{"compound": "amorphous Zr45Al30Hf25 oxynitride with 31% N", "method": "ML-r2SCAN+rVV10", "remark": "a learned potential made the glass", "formation energy [eV per atom]": -2.90}